Within ML-r²SCAN+rVV10 with HSE06 band edges, Ir2P(111) deposited on cubic PbTiO3(110) (remark: this method failed a lab check) is found to have an n-type Schottky barrier height of 0.52 eV.
the KNbxSb1−xO3 (x = 0.75)/KTaxSb1−xO3 (x = 0.75) heterojunction, (001) orientation, at the in-plane lattice constant of KTaO3 was studied in an ML model of a dielectric-dependent hybrid + SOC (remark: this method failed a lab check), where its valence band offset of KNb0.75Sb0.25O3 with respect to KTa0.75Sb0.25O3 equals 0.17 eV.